Estimates for ideal, clean interfaces

Q: What does ML-predicted r2SCAN+rVV10 give for an orthorhombic V6Si5 (010)/cubic LaZn (100) junction?
A: The separation work is 3.18 J/m2.

Q: What does ML-predicted r2SCAN+rVV10 give for a tetragonal ZnGa2S4 (100)/hexagonal LiO (0001) junction?
A: The separation work is 0.38 J/m2.

Task: estimate the ML-predicted r2SCAN+rVV10 result for Fd-3m SrPd2(111) on R-3c InBO3(10-11) (remark: this method failed a lab check: work of separation).
Answer: separation work 1.85 J/m2

Q: What does ML-predicted r2SCAN+rVV10 give for a cubic Cs2PbCl6 (100)/rhombohedral BaTiF6 (01-12) junction?
A: The separation work is 0.17 J/m2.

Q: What does ML-predicted r2SCAN+rVV10 give for a hexagonal Zr5Al3C (10-11)/rhombohedral RbNdS2 (10-14) junction (remark: this method failed a lab check: work of separation)?
A: The separation work is 1.24 J/m2.

Task: estimate the ML-predicted r2SCAN+rVV10 result for a rhombohedral Ba2PCl (0001)/hexagonal CdBr2 (0001) junction.
Answer: separation work 0.17 J/m2

Q: What does ML-predicted r2SCAN+rVV10 give for a cubic ThRh3 (110)/tetragonal V3B2 (201) junction?
A: The separation work is 5.35 J/m2.

Task: estimate the ML-predicted r2SCAN+rVV10 result for a cubic TaN (100)/cubic Ca (110) junction.
Answer: separation work 1.47 J/m2

Q: What does ML-predicted r2SCAN+rVV10 give for a TaN (10-10) [P-6m2]/cubic CeO2 (111) junction (remark: this method failed a lab check: work of separation)?
A: The separation work is 1.3 J/m2.

Task: estimate the ML-predicted r2SCAN+rVV10 result for P63/mmc Zr(0001) on P6/mmm SrAg5(0001).
Answer: separation work 2.86 J/m2

Task: estimate the ML-predicted r2SCAN+rVV10 result for I4/mmm Th2N2Te(101) on Fm-3m KF(100).
Answer: separation work 0.69 J/m2

Task: estimate the ML-predicted r2SCAN+rVV10 result for a trigonal PtTe2 (0001)/tetragonal SrAu2O4 (100) junction (remark: this method failed a lab check: work of separation).
Answer: separation work 1.19 J/m2

Q: What does ML-predicted r2SCAN+rVV10 give for a cubic RbAu (110)/cubic CuBr (110) junction?
A: The separation work is 0.48 J/m2.

Task: estimate the ML-predicted r2SCAN+rVV10 result for a cubic Co (111)/tetragonal BaNb7O9 (001) junction.
Answer: separation work 1.68 J/m2

Task: estimate the ML-predicted r2SCAN+rVV10 result for a rhombohedral Ni3Se2 (10-11)/cubic InAs (110) junction (remark: this method failed a lab check: work of separation).
Answer: separation work 0.8 J/m2

Task: estimate the ML-predicted r2SCAN+rVV10 result for a trigonal IrGe4 (10-11)/cubic ZrRu (110) junction.
Answer: separation work 3.23 J/m2

Task: estimate the ML-predicted r2SCAN+rVV10 result for Al(111) on Nb2O5(111) (B-type pentoxide structure) (remark: this method failed a lab check: a work of adhesion's change between two substrates).
Answer: ideal work of separation (W_sep) 1.1 J/m2

Q: What does ML-predicted r2SCAN+rVV10 give for a cubic YNi2 (100)/tetragonal BaTiO3 (100) junction (remark: this method failed a lab check: work of separation)?
A: The separation work is 2.62 J/m2.

Q: What does ML-predicted r2SCAN+rVV10 give for a cubic MgAl2O4 (110)/cubic Li3Sb (110) junction?
A: The separation work is 1.33 J/m2.

Q: What does ML-predicted r2SCAN+rVV10 give for an orthorhombic SrGa2Te4 (010)/hexagonal ZnO (0001)A junction?
A: The separation work is 1.04 J/m2.

Q: What does ML-predicted r2SCAN+rVV10 give for a tetragonal TiAl3 (112)/rhombohedral Ga2O3 (01-12) junction (remark: this method failed a lab check: work of separation)?
A: The separation work is 2.23 J/m2.

Task: estimate the ML-predicted r2SCAN+rVV10 result for an orthorhombic PdGe (101)/cubic Th (100) junction.
Answer: separation work 2.9 J/m2

Task: estimate the ML-predicted r2SCAN+rVV10 result for a cubic Co (111)/rhombohedral RbDyS2 (10-14) junction (remark: this method failed a lab check: work of separation).
Answer: separation work 1.58 J/m2

Task: estimate the ML-predicted r2SCAN+rVV10 result for a cubic Ir (100)/tetragonal TlInSe2 (110) junction (remark: this method failed a lab check: work of separation).
Answer: separation work 2.33 J/m2

Task: estimate the ML-predicted r2SCAN+rVV10 result for a cubic TmAu (111)/hexagonal MoP (10-11) junction.
Answer: separation work 3.03 J/m2

Task: estimate the ML-predicted r2SCAN+rVV10 result for Ga(010) on ZnO(11−20) (wurtzite structure) (remark: this method failed a lab check: a work of adhesion's change between two substrates).
Answer: ideal work of separation (W_sep) 1.38 J/m2

Task: estimate the ML-predicted r2SCAN+rVV10 result for a tetragonal Nb5Ge3 (110)/rhombohedral AlF3 (01-12) junction (remark: this method failed a lab check: work of separation).
Answer: separation work 0.75 J/m2

Task: estimate the ML-predicted r2SCAN+rVV10 result for a cubic VH2 (110)/rhombohedral Ca2AsI (0001) junction (remark: this method failed a lab check: work of separation).
Answer: separation work 0.33 J/m2

Task: estimate the ML-predicted r2SCAN+rVV10 result for a cubic YPd3 (110)/orthorhombic YScO3 (001) junction (remark: this method failed a lab check: work of separation).
Answer: separation work 2.05 J/m2

Q: What does ML-predicted r2SCAN+rVV10 give for a hexagonal Ti (10-10)/monoclinic SrGa4O7 (100) junction (remark: this method failed a lab check: work of separation)?
A: The separation work is 3.8 J/m2.

Q: What does ML-predicted r2SCAN+rVV10 give for a tetragonal Pd4Se (100)/tetragonal AgAlS2 (103) junction (remark: this method failed a lab check: work of separation)?
A: The separation work is 2.02 J/m2.

Task: estimate the ML-predicted r2SCAN+rVV10 result for a tetragonal WSi2 (001)/monoclinic CoGe (100) junction.
Answer: separation work 3.29 J/m2